Estimated by a model fitted to DFT

At the estimated HSE06 level, Lu on B's site next to interstitial Fe in zinc-blende BAs shows a charge-neutral pair binding energy of 0.32 eV.